Cu(111) on KTaO3(110) (cubic perovskite structure)
functional: ML-r²SCAN+rVV10 with HSE06 band edges
E_c − E_F at the interface: -0.35 eV

AgCaVO₄ (Pnma), (100) surface plane, from the bulk band edges
functional: ML-HSE06
ionization energy: 5.91 eV

elemental antimony (R-3m), dilute Sn dopant
functional: ML-r²SCAN+rVV10
solution energy referenced to the solute's elemental chemical potential: 0.05 eV

tetragonal tungsten bronze K₂LaTa₅O₁₅
functional: ML-r²SCAN
enthalpy of formation: -3.17 eV atom⁻¹